Predictions of a model fitted to DFT for real and hypothetical materials (not simulated directly):

Crystal  Space group  Theory  Predicted band-gap energy [eV]
OS4SnSr3  No. 71  ML-r²SCAN  1.66
Cu4Ga2Zn3  No. 123  ML-r²SCAN+rVV10  0.00
GaIn3Nb3Pt4Ta  No. 23  ML-r²SCAN+rVV10  0.73
AcO14Ta8  No. 55  ML-r²SCAN  0.00
Zr2AlB2  P-6m2  ML-r²SCAN  0.00
Ga2Hf8P3Se8  No. 111  ML-r²SCAN  0.00
BK2Se3Tl  No. 100  ML-r²SCAN+rVV10  2.09
AsBiS3  No. 19  ML-r²SCAN+rVV10  1.62
Sb2ScZr3  No. 99  ML-r²SCAN  0.00
Al5In7  No. 12  ML-r²SCAN  0.00
Ga2Ir2S3  No. 141  ML-r²SCAN+rVV10  0.00
BiCGeSc4  No. 63  ML-r²SCAN  0.00
Mg2O11Ta4Y2  No. 4  ML-r²SCAN  1.77
La3ZnSn2Ir12  P2  ML-r²SCAN  0.00
Nb2O5  C2/m  ML-r²SCAN+D4  2.57
CrTaO4  I41md  ML-r²SCAN+U  2.53
Hf2TaMoC4  R-3m  ML-r²SCAN  0.00
Al2CuO4Pd  No. 166  ML-r²SCAN  0.00
Ti2Ga3Al4  C2/m  ML-r²SCAN  0.00
TaCrSi2  Amm2  ML-r²SCAN  0.00
LaRhZn2  No. 63  ML-r²SCAN  0.00
F14K2Mg4Si  No. 12  ML-r²SCAN  7.61
HfZn2  No. 189  ML-r²SCAN  0.00
Cu16Hg8ThSb7S32  Cm  ML-B3LYP  1.04